ML-DFT-r2SCAN predicts that Mg2GaPN4 (I-42m) has an estimated Eg (direct) of 3.1 eV. ML-DFT-r2SCAN gives AgHgSF (P-1) an estimated Eg (direct) of 1.4 eV.